Surrogate-model predictions

crystal & symmetry & case & method & remark & result \\
\hline
GaN & - & In$_\text{Ga}$–Na$_\text{i}$ pair & estimated DFT-HSE06 & - & binding energy E$_{b}$ for Fermi energy at the conduction band edge (> 0 is attractive) 0.07 eV \\
polar orthorhombic HfO$_{2}$ & - & vacancy-mediated Re diffusion on the Hf sublattice, q = -1 & ML-estimated DFT-HSE06 & - & migration barrier 3.09 eV \\
Si & - & Pd$_\text{Si}$–Se$_\text{Si}$ pair & ML-DFT-HSE06 & shallow levels aren't counted & (+2/+1) thermodynamic transition level above the valence band edge 0.26 eV \\
α-Al2O3 & R-3c & C on O's site next to Te on O's site & estimated DFT-HSE06 & - & binding energy E$_{b}$ for C$_\text{O}^{••••}$ + Te$_\text{O}^{••}$ ⇌ (C$_\text{O}$–Te$_\text{O}$)$^{••••••}$ (> 0 is attractive) 0.68 eV \\